Please note that all values here are machine-learned estimates of the indicated method's results, not actual calculations or measurements. Some random noise has been added.

For the binding energy Eb (neutral defects, positive if bound) for a vacancy of Ge next to Se on Si's site in zinc-blende SiGe (F-43m, an ordered alloy), the ML-estimated HSE06 value is 2.11 eV.
For the S–Al complex (S_i–Al_Si) in Si, the binding energy Eb (neutral pair from neutral constituents, positive = bound) at the ML-estimated HSE06 level of theory is 0.2 eV.
Property: sequential binding energy (energy with which the preformed neutral cluster holds one further neutral interstitial); system: the BiV complex in silicon with one Mn atom in an interstitial position attached; ML-estimated HSE06 value: 2.9 eV.
The value we adopt for the ML-estimated HSE06 sequential binding energy (energy with which the preformed neutral cluster holds one further neutral interstitial) of the defect in Ge made by adding a single vanadium interstitial to a monovacancy with four Sn substituted in its first shell is about 1.8 eV.
Question: For the defect in α-Ge made by adding Hf at an interstitial site to a single InV defect (remark: all defects neutral), what is the interstitial-to-cluster binding energy in ML-estimated HSE06? Answer: 2.5 eV.
In the case of the Al–H complex (Al_{Ge}–H_{Ge}) in zinc-blende SiGe (ordered alloy structure), the binding energy (neutral pair from neutral constituents, energy cost of separating the pair) from ML-estimated HSE06 is 0.8 eV.
Question: For one N atom in an interstitial position bound to a vacancy with three Zn on neighbouring lattice sites in diamond cubic Si (Fd-3m) (remark: all defects neutral), what is the binding energy of the added interstitial in ML-estimated HSE06? Answer: 3.27 eV.
Modelling a vacant site bordered by one Zn and one Ga in substitutional positions in diamond cubic silicon (Fd-3m) with ML-estimated HSE06, one finds that the total neutral-cluster binding energy is 3.1 eV.
The predicted neutral-interstitial binding energy for a vacant site bordered by three Sb in substitutional positions in α-germanium after capturing the Co_i defect, using ML-estimated HSE06, is 2.72 eV.
Note that the ML-estimated HSE06 interstitial trapping energy for the vacancy-dopant cluster Ge3V in Si after capturing one Pd atom in an interstitial position (remark: all defects neutral) is 3.19 eV.
Note on a vacant site bordered by one N and three Zn in substitutional positions in diamond-cubic Ge (remark: all defects neutral): cumulative binding energy with ML-estimated HSE06 is 4.62 eV.
The value we adopt for the ML-estimated HSE06 E_bind for neutral defects (isolated defects minus complex) of W on Ge's site next to interstitial Mn in zinc-blende SiGe (F-43m, an ordered alloy) is 2.1 eV.
Next is an extra O atom between lattice sites attached to a monovacancy with four In substituted in its first shell in diamond-cubic Ge (Fd-3m), where ML-estimated HSE06 puts the interstitial binding energy (relative to the existing neutral cluster and a distant neutral interstitial, positive if bound) at 2.6 eV.
ML-estimated HSE06 total binding energy for the Al2AsV cluster in diamond-cubic Ge (remark: all defects neutral): about 2.4 eV.
